Surrogate-model predictions

surrogate r2SCAN+rVV10 gives Pd(111) on TiSi-ended Ti5Si3(10−11) (Mn5Si3 structure) (remark: this method has passed no lab check, and failed one on pairs that react) a work of separation of 4.5 J/m².
surrogate r2SCAN+rVV10 predicts that the Pd(001)/In2O3(11−20) (corundum type) interface (remark: this method failed a lab check: a work of adhesion's change between two substrates) has a work of separation of 1.6 J/m².
surrogate r2SCAN+rVV10 predicts that orthorhombic Ag2SiO3(010) covered by monoclinic TaAs2(10-1) (remark: this method failed a lab check: work of separation) has a work of separation of 1.3 J/m².
surrogate r2SCAN+rVV10 predicts that orthorhombic YF3(010) covered by tetragonal MoB(001) (remark: this method failed a lab check: work of separation) has a work of separation of 0.4 J/m².
surrogate r2SCAN+rVV10 gives trigonal SnSe2(0001) covered by cubic Nb3Te(111) (remark: this method failed a lab check: work of separation) a work of separation of 3.2 J/m².
surrogate r2SCAN+rVV10 gives cubic Mo3Ga(111) covered by hexagonal Cd(0001) a work of separation of 2.5 J/m².
surrogate r2SCAN+rVV10 gives orthorhombic ZrGe(110) covered by hexagonal Cd(0001) a work of separation of 1.5 J/m².
surrogate r2SCAN+rVV10 predicts that cubic Na(100) covered by tetragonal SrGa4(101) has a work of separation of 1.3 J/m².